Predictions of a model fitted to DFT for real and hypothetical materials.

[ML-r2SCAN] Ti4Mo5 (#12): absorptive part of the interband relative permittivity at 0.5 eV = 127
[ML-r2SCAN] Sr2Pt3PdSn4 (#115): absorptive part of the interband relative permittivity at 0.5 eV = 66
[ML-r2SCAN] Mg6ZrNi4OsPd4 (#166): absorptive part of the interband relative permittivity at 0.5 eV = 93
[ML-r2SCAN] Nb5Ru3 (Im-3m): absorptive part of the interband relative permittivity at 0.5 eV = 91
[ML-r2SCAN] YNi4Ru8Si (#139): absorptive part of the interband relative permittivity at 0.5 eV = 129
[ML-r2SCAN] La3Ca5 (Cmmm): absorptive part of the interband relative permittivity at 0.5 eV = 68
[ML-r2SCAN] Mg6Ti5V (#65): absorptive part of the interband relative permittivity at 0.5 eV = 46
[ML-r2SCAN] CoRu4Ga5 (#123): absorptive part of the interband relative permittivity at 0.5 eV = 64